Approximate values: calculated results with some random noise added.

Turning to a Ga atom occupying a Ge lattice site (GaGe) in rutile germanium dioxide, the approximate HSE06 transition level below conduction band (0/-1) amounts to about 3.6 eV.
The approximate HSE06 migration barrier (in all three dimensions) for diffusion of Si-site Sn via Si vacancies in silicon (1- charge state, unpaired electrons: 1) is about 1.82 eV.
If you need the conduction offset (film less substrate) for a film of hexagonal MoS₂(0001) on orthorhombic BaSiN₂(010), approximate r2SCAN+rVV10 with HSE06 band edges gives about -3.38 eV.
This section concerns a defect pair of a B vacancy defect and a Be atom occupying a B lattice site (VB–BeB) in c-boron nitride (remark: Be_B–v_B(-4) may not be converged; Be_B–v_B can rearrange into a lower defect), whose lowest energy found relative to the nearest pair (charge -4, 3.61 Å apart) in approximate r²SCAN is -0.65 eV.
Based on approximate r2SCAN with HSE06 band edges, the hole barrier for Nb₃In on AlGaN₂(10-10) (remark: this method failed its lab check) is estimated at about 2.5 eV.
Density functional theory with approximate r²SCAN puts the shift of the band offsets (Ge less Si) for O in an interfacial interstitial site of the Ge-on-Si(110) heterostructure (areal density 1.59 × 10¹⁴ cm⁻²) at about 0.02 eV.
Note that the approximate HSE06 binding energy (positive if they attract) (between neutral defects) for a defect pair of a Ti atom occupying a Mg lattice site and a B atom occupying a Mg lattice site (TiMg–BMg) in magnesium oxide (remark: B_Mg–Ti_Mg can rearrange into a lower defect) is about 0.51 eV.
Our approximate HSE06 estimate of the binding energy (positive if they attract) (between neutral defects) for a defect pair of a Na atom occupying a Zn lattice site and a F atom occupying an O lattice site (NaZn–FO) in zinc oxide (remark: a level of Na_Zn may be missing) is 3.5 eV.
For the shift of the electron barrier for Al_Si at the a-Ti₀.₅₀(Si,Ge)0.50/Si₀.₅Ge₀.₅ interface (wide sample 7, layer 2, site 1, nearest neighbors: 2 Ge, 2 Si), the approximate HSE06 + SOC value is 0.11 eV.
